Provenance: each value below was estimated by a machine-learned model emulating the named method, and none was calculated or measured. Some random noise has been added.

When β-YF3-type YF3(010) coated with Pt(111), with 10.8 B atoms per square nanometre at the boundary (remark: this method failed a lab check: a work of adhesion's change between two substrates) is treated with ML-predicted r2SCAN+rVV10, the relaxed separation energy per unit area is about 0.3 J/m².
In ML-predicted r2SCAN, the segregation energy (dopant energy at the best interface site minus that inside the semiconductor) associated with the ScGe/Ge(111) interface with an extra B atom between lattice sites (remark: an idealized interface) is -3.29 eV.
Modelling the Bi(0001)/ZrO2(101) (tetragonal zirconia structure) stack with Mg at 9.5 atoms per nm² between the layers (remark: this method failed a lab check: a work of adhesion's change between two substrates) with ML-predicted r2SCAN+rVV10, one finds that the relaxed separation work is 0.7 J/m².
Evaluating the best-site segregation energy for a single Co interstitial placed at the CoSi2-on-Ge(001) interface (remark: an idealized interface) with ML-predicted r2SCAN gives -3.2 eV.
For an extra Sc atom between lattice sites where Er5Si3 meets Ge(001) (remark: an idealized interface), the interface segregation energy (referenced to the dopant inside the semiconductor, negative if the best interface site attracts it) expected from ML-predicted r2SCAN is about -2.69 eV.
ML-predicted r2SCAN work of separation for the Ba(110)/CuAl2-type Ta2Si(112) stack with 1.1e15 Ti atoms per square centimetre between the layers (remark: not checked against measurements): 1.4 J/m².
